Estimates, from a fitted model

For each compound: ML-estimated static dielectric constant; ML-estimated melting temperature [K]; ML-estimated band gap E_g [eV]; ML-estimated Debye characteristic temperature [K]
Sn₄Gd₂O₁₁ is 14 2138 4.10 450
PbZr₀.₁₈Ti₀.₈₂O₃ (space group P4mm, no. 99) is 140 1379 3.70 310
GaBa₃Sb₃ (space group Cmce, no. 64) is 17 1334 0.65 180
Hg₆H₉NO₆ is 10 504 2.52 160
NaCsMoO4 is 6.5 1090 4.43 240
GeHfO₃ is 15 1528 3.39 340
RuBa₆O₈ (space group Fm-3m, no. 225) is 19 1796 1.35 290
Sm₅Se₄NO₂ (space group C2/m, no. 12) is 18 1876 1.94 250